CaAg2TiF8 in P2/m; ML-rev-vdW-DF2; formation enthalpy: -2.79 eV/atom